Rough figures, taken from calculations and perturbed at random.

In this work, the binding energy of the complex (neutral pair from neutral constituents, positive if bound) for Ge on La's site next to Hf on La's site in hexagonal La2O3 (P-3m1) (remark: the host may rearrange around Ge_La–Hf_La(0); a level of Hf_La(0) may be missing) at the approximate HSE level is about 3.38 eV.
The approximate r²SCAN prediction for the binding energy of the complex ((V_Te-H_i)^-1 from V_Te^0 + H_i^-1, positive if bound) of H in an interstitial position paired with a Te vacancy in ZnTe (remark: the host may rearrange around v_Te–H_i(-1); v_Te–H_i can rearrange into a lower defect; v_Te can rearrange into a lower defect) is 1.64 eV.
Density functional theory with approximate HSE06 + spin-orbit coupling puts the valence band lineup (In0.0625Ga0.9375Sb measured from AlAs0.125Sb0.875) for In0.0625Ga0.9375Sb/AlAs0.125Sb0.875 on GaSb(001) at about 0.45 eV.
The entry for Be_Al or Be_Ga at the Al0.25Ga0.75As/GaAs(001) interface (1.56×10¹⁴ cm⁻²) records the approximate r²SCAN E(solute at interface) − E(solute in bulk GaAs) as 0.1 eV.
We consider a substitutional N atom paired with a substitutional Be atom in C (Fd-3m, No. 227), for which the approximate r²SCAN lowest calculated energy vs. the NN pair (charge -1, separation 3.56 Å) is 2.86 eV.
With the approximate HSE functional, the (+1/0) level's depth below the conduction band minimum for the O self-interstitial paired with Ti at the Zr position in monoclinic ZrO2 (P2_1/c, No. 14) works out to about 3.09 eV.
This section concerns β-Al0.75Ga1.25O3/β-Al1.5In0.25Ga0.25O3 on β-Al1.5In0.25Ga0.25O3(001) (remark: this method failed a lab check: barrier for holes), whose valence band lineup (β-Al0.75Ga1.25O3 measured from β-Al1.5In0.25Ga0.25O3) in approximate dielectric-dependent hybrid + spin-orbit coupling is 0.23 eV.
For monolayer InSe stacked on monolayer PbBi2Te4 (remark: this method failed a lab check: barrier for holes), the valence band lineup (PbBi2Te4 measured from InSe) expected from approximate r2SCAN+rVV10 with HSE06 band edges is 0.38 eV.
Approximate PBE0 binding energy of the complex ((Ga_Hf-H_i)^-2 from Ga_Hf^-1 + H_i^-1, positive if bound) for H in an interstitial position paired with Ga at the Hf position in ordered Hf0.5Zr0.5O2 (Pc, No. 7, ordered alloy): about 0.09 eV.
The metastable (+5/+4) level relative to the valence band maximum obtained with approximate HSE for N at the O position in ordered Hf0.5Zr0.5O2 (Pc, No. 7, ordered alloy) (remark: the host may rearrange around N_O(+5); N_O(+5) may not be converged) is about 1.2 eV.
At the approximate r2SCAN+rVV10 with HSE06 band edges level, the conduction band lineup (MoTe2 measured from MoSe2) for monolayer MoTe2 stacked on monolayer MoSe2 is 0.2 eV.
The predicted binding energy of the complex (neutral pair from neutral constituents, positive if bound) for a substitutional Pt atom paired with a substitutional As atom in Si, using approximate HSE, is about 1.53 eV.
With approximate HSE, the ΔE_m ([1 0 0] direction) for migration of the Be interstitial in ordered Hf0.5Zr0.5O2 (Pc, No. 7, ordered ferroelectric, charge state +2) is 0.7 eV.
For monolayer WSSe stacked on monolayer Mo0.75W0.25Te2, the approximate r2SCAN+rVV10 with HSE06 band edges conduction band lineup (WSSe measured from Mo0.75W0.25Te2) is 0.60 eV.
Evaluating the Φ_Bp for a TaB2(10-12) contact on CdSnP2(101) (remark: this method failed a lab check: a barrier's change between two metals on one substrate) with approximate r2SCAN+rVV10 with HSE06 band edges gives 1.2 eV.
Question: For Zr at the Ga position paired with Sn at the Ga position in monoclinic Ga2O3 (remark: at or just beyond a band edge in HSE06), what is the (+2/0) level relative to the valence band maximum in approximate HSE? Answer: about 4.16 eV.
In approximate r2SCAN+rVV10, the work of separation without relaxation associated with arsenene monolayer/Ti2CCl2 is 0.05 J m-2.
